Values estimated by a neural network

1. Ga2CaSrB2O6F4 (P-62c): ML-r2SCAN shifted to the HSE06 gap direct optical absorption onset E_onset at 1 μm⁻¹ 7.56 eV
2. SrCa2Al6 (P6/mmm): ML-DFT-r2SCAN ε″ (interband, 0.75 eV) 15.6